Machine-learning estimates, not calculations

[ML-r²SCAN+rVV10] rhombohedral GeTe(11-20) with a Ta6S(001) overlayer (remark: this method failed a lab check: work of separation): separation work = 3.1 J m-2
[ML-r²SCAN+rVV10] RuP2(010) with a K3P(10-10) overlayer: separation work = 0.7 J m-2